# Properties predicted by machine learning for materials that may not exist (not simulated directly)

- BaMgAgSn2 (I-4m2, #119): ML-r²SCAN plasma frequency 3.91 eV
- film of crystalline TcW on a-SiO2: ML-r²SCAN (remark: a learned potential made the glass; this method failed a lab check) eWF 4.35 eV
- Ba3Zn2O5 (Cmcm, #63), O diffusion via vacancies, ion charge: -2, path: the easiest: ML-r2SCAN on a learned potential's paths activation barrier for hopping 0.64 eV
- cubic ZrB12(100) on a tetragonal FePt(001) substrate: ML-r2SCAN+rVV10 (remark: this method failed a lab check) work of separation per unit area 4.58 J/m^2
- Ti6RuTe2 (P-62m), (0001) surface: ML-r²SCAN surface energy per unit area 1.38 J/m^2
- Sr3ScF11 (Cmmm, #65): ML-HSE predicted energy band gap 2.79 eV
- ordered Ge0.5Sn0.5F3 (I41/amd, #141): ML-HSE predicted energy band gap 5.21 eV
- Zn4InCoO7 (P63/mmc, #194), Zn diffusion via vacancies, ion charge: 2, path: the easiest: ML-HSE06 on a learned potential's paths activation barrier for hopping 0.97 eV
- (103)-oriented BaMg2Ga2 surface (I4/mmm, #139): ML-RPBE adsorption energy of CH3 calculated with the RPBE functional 0.65 eV
- TiSiSe4 (I-4, #82): ML-r²SCAN electron band mass 1.60 mₑ
- (102)-oriented Pd6BrAl surface (I41/amd, #141): an ML model of the study of adsorption in HSE06 (starting from r2SCAN's structures) HSE06 adsorption energy of H -0.68 eV
- (11-22)-oriented Mn2InTiTe5 surface (P3m1, #156): ML-r2SCAN+rVV10 surface energy per unit area 0.41 J/m^2
- RbK2YV2O8 (P-3m1, #164): ML-r²SCAN formation energy from the elements -2.80 eV/atom
- Co2Os8O21 (C2/m), Co migration by the interstitial mechanism, charge: 1, path: the easiest: ML-r2SCAN on a learned potential's paths activation barrier for hopping 1.25 eV
- Zr3Cd3O (Fd-3m, #227): ML-r²SCAN predicted energy band gap 0.00 eV
- AgMg(110) on a corundum-type Al2O3(0001) substrate: ML-r2SCAN+rVV10 with HSE06 band edges Schottky barrier to the conduction band 3.60 eV